Learned estimates of DFT results for known or invented materials (not calculations)

Cr6GaAs (space group R-3) was studied in ML-r²SCAN, where its E_form equals -0.02 eV per atom.

Zr-doped Al at 700 K was studied in ML-r²SCAN, where its segregation free energy at grain boundaries (ΔF_seg) equals -0.43 eV.